Surrogate-model predictions for possibly hypothetical materials (not simulated directly).

- CuSO$_3$ (Pbca, #61): ML-r²SCAN+U maximum spin moment within an atomic sphere 0.7 μB
- NbAuIr2 (Amm2): ML-DFT-r2SCAN maximum spin moment within an atomic sphere 0.3 μB
- Ni$_5$W$_3$O$_{16}$ (nickel tungsten oxide) (Cm, #8): ML-r²SCAN+U maximum spin moment within an atomic sphere 1.7 μB
- Ge$_3$Al$_2$MoO$_9$ (P$\bar{3}$m1, #164): ML-r²SCAN+U maximum spin moment within an atomic sphere 1.6 μB
- Ta2Ir6Cu (C2/m): ML-DFT-r2SCAN maximum spin moment within an atomic sphere 0.3 μB
- VSeI$_2$ (Immm, #71): ML-r²SCAN+rVV10 maximum spin moment within an atomic sphere 1.5 μB
- chromium monosilicide (CrSi) (I4$_1$/amd, #141): ML-DFT-r2SCAN maximum spin moment within an atomic sphere 1.5 μB
- Mo2MnFe3 (R-3m): ML-DFT-r2SCAN maximum spin moment within an atomic sphere 2.7 μB
- Mg$_4$V$_7$O$_{14}$ (magnesium vanadium oxide) (Cmcm, #63): ML-r²SCAN+U maximum spin moment within an atomic sphere 1.7 μB
- intermetallic Na$_2$Cr$_3$Pt$_3$Rh$_4$ (R3m, #160): ML-DFT-r2SCAN maximum spin moment within an atomic sphere 2.9 μB
- ZrRu$_3$C (zirconium ruthenium carbide) (Pm$\bar{3}$m, #221): ML-DFT-r2SCAN maximum spin moment within an atomic sphere 0.2 μB
- intermetallic Pt$_5$CrAl$_2$ (Pm, #6): ML-DFT-r2SCAN maximum spin moment within an atomic sphere 3.2 μB